Properties predicted by machine learning (not simulated directly).

ML-RPBE run on MoYGe3 (P63/mmc), (10-12) slab finished: E_ads(C) from RPBE = 2.48 eV
ML-r²SCAN run on a-ZrO2/crystalline Mo3WN4 interface (remark: a learned potential made the glass; this method failed a lab check) finished: eWF = 3.99 eV
ML-HSE06+SOC run on In0.125Ga0.875As/In0.4375Ga0.5625As0.9375P0.0625 on GaAs(110) (remark: this method failed a lab check) finished: VBO (In0.125Ga0.875As − In0.4375Ga0.5625As0.9375P0.0625) = -0.11 eV
ML-HSE06 run on Sn3Ba4O10 (I4/mmm), point defect Br_O (remark: further charges may be stable) finished: (+/0) defect level above the top of the valence band = 3.12 eV
ML-r2SCAN+rVV10 run on Bi3GdO4Cl4 (Pmm2) finished: electron band mass = 0.41 m0
ML-r2SCAN+rVV10 run on Fe0.94C0.06 metallic glass (ρ = 2.458 g/cm³) (remark: a learned potential made the glass) finished: E = 195 GPa
ML-r²SCAN run on Hf2Pd on SiGe(001) finished: specific interfacial energy = 0.23 J/m^2
ML-HSE06 run on Hg2PuF8 (C2) finished: electronic part of the relative permittivity (εel) = 2.85